Properties predicted by machine learning for known or invented materials (not simulated directly).

formula & symmetry & theory & plasmonic figure of merit −ε′/ε″ at 633 nm \\
\hline
Ca$_{2}$Pd$_{4}$InSi$_{3}$ & Amm2 & ML-DFT (r2SCAN) & 0.70 \\
FeRh$_{4}$Pd & P4/mmm & ML-DFT (r2SCAN) & 0.86 \\